Properties predicted by machine learning for real and hypothetical materials (not simulated directly)

ML-r²SCAN+rVV10 run on Mg4 P3 Rb1 (space group R-3m), (01-15) face finished: ionization potential (IP) = 3.64 eV